# Learned estimates of DFT results for possibly hypothetical materials (not calculations)

Calculations on a Ni-for-Sr substitution (Ni_Sr) in SrGaOP (space group Pca2₁) with ML-HSE06 (remark: further charges may be stable) yield an ε(0/+) − Ev of 0.02 eV.
Calculations on Ag(111)/1L MoTe₂ with ML-r2SCAN+rVV10 yield an unrelaxed W_sep of 0.78 J m⁻².
With ML-r2SCAN+D3, we obtain for amorphous As₁₇S₅₃Sb₃₀ (remark: a learned potential made the glass) a ΔE_form of -0.14 eV atom⁻¹.
Calculations on the Ga₂V₃ (0 1 0) surface (space group Fdd2) with ML-r²SCAN yield a workfunction of 4.44 eV.
Calculations on the La₀.₅Bi₀.₅InO₃/SrZrO₃ interface on a (001) SrSnO₃ substrate with an ML model of a dielectric-dependent hybrid+SOC (remark: this method failed a lab check) yield a valence band offset Ev(La₀.₅Bi₀.₅InO₃) − Ev(SrZrO₃) of 1.16 eV.
With ML-r2SCAN+rVV10, we obtain for the InCuP₂Se₆ (0001) surface (space group P3̄1c) a valence band maximum below the vacuum level of 5.53 eV.
With ML-r2SCAN+rVV10 with HSE06 band edges, we obtain for a Ca₃BiN(110)/Ca₃Ti₂O₇(100) heterostructure a valence band offset Ev(Ca₃BiN) − Ev(Ca₃Ti₂O₇) of 3.81 eV.
Calculations on the Ca₂MgAs₂ (0 1 0) surface (space group Cmc2₁) (from the bulk band edges) with ML-r2SCAN+rVV10 yield a valence band maximum below the vacuum level of 3.49 eV.
Calculations on In0.375Al0.625P/In0.4375Al0.4375Ga0.125As on MgS0.3125Se0.6875(001) with ML-HSE06+SOC (remark: this method failed a lab check) yield a conduction band offset Ec(In₀.₄₃₇₅Al₀.₄₃₇₅Ga₀.₁₂₅As) − Ec(In₀.₃₇₅Al₀.₆₂₅P) of -0.05 eV.
With ML-r2SCAN+rVV10, we obtain for a MgH₂(110)/GeS(001) junction (remark: this method failed a lab check) a W_sep of 0.40 J m⁻².
Calculations on Y₁₇Bi₃HF₅₉ (space group Pm) with ML-r²SCAN yield a hole effective mass mh* of 9.8 m_e.
With ML-r2SCAN, quasi-harmonic to first order, we obtain for Hf₆Al₁₀Ga₂Ag₅Pb₉ (space group I4/mmm) a r²SCAN orientation-averaged coefficient of linear thermal expansion at 300 K of 14.3 10⁻⁶/K.
With ML-r2SCAN+rVV10, we obtain for the B-terminated VB₂(0001)/Cr(110) interface (remark: this method failed a lab check) a W_sep of 5.18 J m⁻².
Calculations on MnTiSiO₅ (space group Pnma) with ML-r2SCAN+U (remark: without LO-TO splitting) yield a maximum zone-center phonon frequency (no LO-TO splitting) of 1055 cm-1.
With ML-r2SCAN+rVV10, we obtain for Na₃TaS₄ (space group Pnma) a shear modulus of 11.0 GPa.
With ML-HSE06, we obtain for CaMg₄Te₅ (space group I4/mmm) an estimated E_gap of 1.62 eV.
With ML-r²SCAN, we obtain for copper dissolved at low concentration in Ca (space group P6₃/mmc) an impurity solution energy relative to its pure element of 0.64 eV.
With ML-HSE06, we obtain for a Sn-for-As substitution (Sn_As) in MgGeSbAs (space group Cc) (remark: further charges may be stable) an ε(-/0) − Ev of 0.45 eV.
With ML-r²SCAN, we obtain for Mo₂CrSi₂ (space group P4/mbm) a bulk modulus of 204 GPa.
Calculations on Ti and Cu on each other's sites in Ti8Zn4Cu3Au (space group P-4m2) (charge: 0) with ML-r²SCAN yield a defect formation energy E_form of a closely spaced antisite pair of 0.56 eV.
Calculations on Al₃Sn₉PtW₆C (space group Pnma) with ML-GGA-PBEsol yield a heat of formation of -0.02 eV atom⁻¹.
Calculations on a BaAu₂P₄(001)/CdSiAs₂(110) junction with ML-r2SCAN+rVV10 (remark: this method failed a lab check) yield a W_sep of 0.95 J m⁻².
Calculations on VN(100)/1L Bi₂Se₃ with ML-r2SCAN+rVV10 yield an unrelaxed W_sep of 0.56 J m⁻².
With ML-r2SCAN+rVV10, we obtain for Sb(0001) on Mo5Si3(101) (W5Si3 structure) (remark: this method failed a lab check) a W_sep of 1.73 J m⁻².
With an ML model of a dielectric-dependent hybrid+SOC, we obtain for the NaSbO₃/PbSnO₃ interface on a (001) La₀.₅Y₀.₅AlO₃ substrate (remark: this method failed a lab check) a conduction band offset Ec(PbSnO₃) − Ec(NaSbO₃) of 0.90 eV.
Calculations on B₂YO₃ (space group P3̄m1) with ML-r2SCAN+rVV10 yield a shear modulus of 54 GPa.
With ML-HSE06, we obtain for CuInGe₂P₄ (space group P4̄) (remark: without LO-TO splitting) a maximum zone-center phonon frequency (no LO-TO splitting) of 399 cm-1.
With ML-r²SCAN, we obtain for Au3Mn12Sb (space group P4/mmm) an intrinsic resistivity at 300 K of 43.2 μΩ cm.
Calculations on a largely disordered AgAl/ZrO₂ gate stack, interfacial oxygen 2 nm⁻² with ML-r²SCAN (remark: a learned potential made the glass) yield a rigid work of separation of 3.08 J m⁻².
Calculations on Zn(0001) on Y2SiO5(−111) (X2 oxyorthosilicate structure) with ML-r2SCAN+rVV10 with HSE06 band edges yield an Ec − EF at the interface of 2.80 eV.
Calculations on Cd₂MnSbO₆ (space group C2/m) with ML-r²SCAN yield a shear modulus of 63 GPa.
With ML-HSE06+SOC, we obtain for GaAs0.25P0.75/In0.0625Al0.1875Ga0.75As0.375P0.625 on Al0.5Ga0.5As(001) (remark: this method failed a lab check) a valence band offset Ev(GaAs₀.₂₅P₀.₇₅) − Ev(In₀.₀₆₂₅Al₀.₁₈₇₅Ga₀.₇₅As₀.₃₇₅P₀.₆₂₅) of 0.10 eV.